Read every value below as a machine-learned estimate of what the stated method would give, not as a calculation or measurement. Some random noise has been added.

[ML-HSE06] The binding energy (neutral pair relative to its separate neutral parts, positive if bound) for rutile SnO2 with the Al interstitial sitting right next to the Se-on-O substitution is about 0.4 eV.
Within the ML-HSE06 approximation, the defect-defect binding energy for P substituting for O and Ag at an interstitial site side by side in rutile GeO2 (remark: all defects neutral) takes the value 2.8 eV.
For a single Pt atom replacing Be and interstitial C in adjacent positions in the BeO (P63mc) lattice (remark: all defects neutral), ML-HSE06 gives the defect-pair binding energy as 6.5 eV.
For the Cr_i defect and an interstitial Ta atom in adjacent positions in the GaAs (F-43m) lattice, the binding energy (cost of moving the two defects far apart, all species neutral) at the ML-HSE06 level of theory is about 1.7 eV.
With ML-HSE06, the defect-defect binding energy for the C interstitial adjacent to Ca substituting for Ce in fluorite CeO2 (remark: all defects neutral) is about 2.3 eV.
Within ML-HSE06, the neutral-pair binding energy (positive when the pair is more stable than its separate neutral parts) for substitutional Te on the O site and one N atom in an interstitial position in adjacent positions in the Al2O3 (R-3c) lattice comes to 1.19 eV.
Q: What is the ML-HSE06 defect-defect binding energy for a defect pair in InGaAs2 (P-4m2) with an interstitial Ta atom next to Pt on the Ga sublattice (remark: all defects neutral)? A: about 1.8 eV.
For the binding energy (energy released when two neutral defects form a neutral pair) of LaAlO3 (R-3c) in which a vacant Al site has captured the S interstitial, ML-HSE06 yields 5.1 eV.
Within ML-HSE06, the pair dissociation energy (energy needed to split the neutral pair into isolated neutral defects) for a pair of adjacent defects in β-Ga2O3 comprising Sn substituting for Ga and one Ti atom in an interstitial position comes to -0.73 eV.
Here the pairing energy (isolated neutral defects minus neutral pair, positive if bound) for a defect pair in Y2O3 (Ia-3) with the N_i defect next to a single Au atom replacing Y is given by ML-HSE06 as about 1.9 eV.
We consider one In atom in place of a host Mo atom as a nearest neighbour of an interstitial Mn atom in bulk 2H-MoS2 (remark: all defects neutral), for which the ML-HSE06 defect-defect binding energy is about 1.7 eV.
Property: binding energy (separated minus paired, all defects neutral); system: one Fe atom in place of a host Ti atom immediately neighbouring one Re atom in place of a host Ti atom in anatase TiO2; ML-HSE06 value: 1.3 eV.
Our ML-HSE06 estimate of the binding energy (separated minus paired, all defects neutral) for the 1NN complex of a single Re atom replacing Si with an interstitial Zn atom in HfSiO4 is 4.4 eV.
The value we adopt for the ML-HSE06 binding energy (separated minus paired, all defects neutral) of Ru occupying one Si site as a nearest neighbour of substitutional Ba on the Si site in 4H-SiC is about 0.7 eV.
The ML-HSE06 data give the pair binding energy (neutral charge states, negative if unbound) for Te substituting for O and the Fe interstitial on neighbouring sites in ZrO2 as about -0.1 eV.
With ML-HSE06, the defect-defect binding energy for the Sr_Ga substitutional defect adjacent to Se occupying one P site in GaP (F-43m) (remark: all defects neutral) is 2.4 eV.
As for the nearest-neighbour configuration of Al on the Ce sublattice and a single Se atom replacing O in CeO2, the binding energy (energy released when two neutral defects form a neutral pair) with ML-HSE06 comes out at 2.3 eV.
